Learned estimates of DFT results for real and hypothetical materials (not simulated directly).

Compound	Space group	Functional	Polaronic hole mass [m_e]
As<sub>2</sub>BBrCa<sub>2</sub>	Pnma	ML-r2SCAN	0.9